Learned estimates of DFT results for known or invented materials:

compound; space group; theory; remark; result
trigonal BaMg₂Bi₂(0001)/cubic InP(100); -; ML-r2SCAN+rVV10; this method failed a lab check; work of separation 1.15 J/m²
Rb3La3USe8; R-3m; ML-r2SCAN+rVV10; -; shear modulus G 17.2 GPa